Approximate values: calculated results with some random noise added.

The table lists the approximate HSE06 hybrid DFT binding energy (positive if they attract) (between neutral defects) for carbon substituting for phosphorus adjacent to magnesium substituting for indium (C_P–Mg_In) in indium phosphide (InP) as -0.07 eV.
If you need the hole barrier from the first layer into the second for the interface of CdSTe (Te fraction 0.875) with Cd0.5625Mg0.4375Se0.3125Te0.6875 on CdTe(001), approximate HSE06 with spin–orbit coupling gives 0.40 eV.
We report the approximate HSE06 hybrid DFT partition energy (inside Si0.75Ge0.25 less inside Si) for O (interstitial) at the boundary between the Si0.75Ge0.25 layer and the underlying Si(001) (at a coverage of 1.69 × 10¹⁴ atoms cm⁻²) (remark: the alloy is an ordered stand-in; a nearly equal site gives another shift) as about -0.08 eV.
Within the approximate HSE06 with spin–orbit coupling approximation, the hole barrier from the first layer into the second for Si0.9375Sn0.0625/Si0.625Ge0.375 on Si(110) takes the value -0.12 eV.
If approximate r2SCAN+rVV10 is used for 1L WSSe (S side down) in contact with Ni (111), the resulting unrelaxed work of separation is 1.8 J/m².
In approximate r2SCAN meta-GGA, the valence band offset (Si0.75Ge0.25 less Si) associated with the Si0.75Ge0.25/Si(001) heterointerface (remark: the alloy is an ordered stand-in) is about 0.25 eV.
If you need the conduction offset (film less substrate) for tetragonal PbTiO3 (100) on top of monoclinic Bi2In4S9 (100), approximate r2SCAN+rVV10 with HSE06 band edges gives 1.0 eV.
Approximate r2SCAN+rVV10 predicts the work of separation for Pm-3m FeCo(110) on Pn-3m SiC2N4(110) (remark: this method failed a lab check: work of separation) to be about 0.6 J/m².
As for GeI2/HfS3 bilayer (remark: this method failed a lab check: barrier for holes), the hole barrier from the lower sheet into the upper with approximate r2SCAN+rVV10 with HSE06 band edges comes out at about 0.03 eV.
For vacancy-assisted diffusion of substitutional magnesium on titanium sites in hcp titanium, the approximate r2SCAN meta-GGA vacancy formation energy is about 2.45 eV.
Q: What is the approximate PBE0 binding energy (positive if they attract) (C_N(-1) + v_N(+1) → C_N–v_N(0)) for C on N's site next to a vacancy of N in wurtzite AlN (P63mc)? A: 0.7 eV.
Approximate r2SCAN meta-GGA predicts the transition level above valence band (+1/0) for aluminum substituting for silicon adjacent to a silicon antisite on the hafnium site (Al_Si–Si_Hf) in zircon-type hafnium silicate (remark: Al_Si–Si_Hf(+1) can rearrange into a lower defect; Al_Si–Si_Hf can rearrange into a lower defect; the host may rearrange around Al_Si–Si_Hf(+1)) to be 0.19 eV.
Within approximate HSE06 hybrid DFT, the migration barrier (in all three dimensions) for interstitial silicon (Si_i) diffusion in zinc-blende ZnS (net charge +4) (remark: In r2SCAN a form with the displaced host atom further from the guest, or the host further rearranged, lies up to 0.5 eV below the lowest compact form) comes to about 2.4 eV.
Here the top of the highest hop in which the guest moves for vacancy-assisted diffusion of substitutional strontium on zirconium sites in monoclinic zirconia (net charge -6) (remark: The guest and the vacancy have formal charges of one sign, so they may repel, and be kept together only by the definition) is given by approximate r2SCAN meta-GGA as 2.77 eV.
